Approximate values: calculated results with some random noise added.

The approximate DFT-HSE06 functional places the (+/0) CTL above the VBM for substitutional tungsten on the indium site adjacent to an oxygen self-interstitial in ZnGaInO4 (P2/m, alloy with ordered site occupancy) (remark: the host may rearrange around W_In–O_i(0)) at 2.66 eV.
For N on O's site next to interstitial Cu in alpha-Al2O3 (R-3c) (remark: the host may rearrange around N_O–Cu_i(-2)), the (0/2-) CTL above the VBM expected from approximate DFT-r2SCAN is about 7.0 eV.
For the (0/-) CTL above the VBM of substitutional tungsten on the hafnium site adjacent to a vacancy on the oxygen sublattice in monoclinic HfO2, approximate PBE0 yields about 5.2 eV.
For substitutional carbon on the oxygen site adjacent to substitutional lanthanum on the aluminum site in sapphire (Al2O3), we find the approximate DFT-HSE06 (0/-) CTL above the VBM to be 4.28 eV.
What does approximate DFT-r2SCAN give for the (2+/+) CTL above the VBM of substitutional titanium on the aluminum site adjacent to substitutional zinc on the aluminum site in α-Al2O3? -0.11 eV.
Applied to substitutional carbon on the oxygen site adjacent to substitutional iron on the gallium site in beta-Ga2O3 (C2/m) (remark: the host may rearrange around C_O–Fe_Ga(+6); C_O–Fe_Ga(+6) may not be converged; the host may rearrange around C_O–Fe_Ga(+5); C_O–Fe_Ga(+5) may not be converged), approximate PBE0 gives the (6+/5+) CTL above the VBM as 1.4 eV.
The approximate PBE0 result for the (+/0) CTL above the VBM of substitutional hafnium on the aluminum site adjacent to substitutional hafnium on the aluminum site in wurtzite AlN is 4.90 eV.
If approximate DFT-HSE06 is used for a vacancy on the silicon sublattice in 4H-SiC (remark: v_Si can rearrange into a lower defect), the resulting (2-/3-) CTL above the VBM is 3.28 eV.
At the approximate DFT-HSE06 level, the (4+/2+) CTL above the VBM for substitutional carbon on the oxygen site adjacent to substitutional tungsten on the hafnium site in m-HfO2 (remark: the host may rearrange around C_O–W_Hf(+4); C_O–W_Hf can rearrange into a lower defect) is 2.21 eV.
Turning to substitutional lanthanum on the hafnium site adjacent to substitutional silicon on the hafnium site in baddeleyite-type HfO2 (remark: some electrons of La_Hf–Si_Hf(-3) may be the host's own), the approximate DFT-HSE06 (-/3-) CTL above the VBM amounts to 5.22 eV.
Approximate DFT-r2SCAN puts the (+/0) CTL above the VBM for substitutional arsenic on the silicon site adjacent to a vacancy on the silicon sublattice in zinc-blende SiGe (alloy with ordered site occupancy) (remark: As_Si–v_Si(+1) can rearrange into a lower defect; As_Si–v_Si(0) can rearrange into a lower defect) at 0.13 eV.
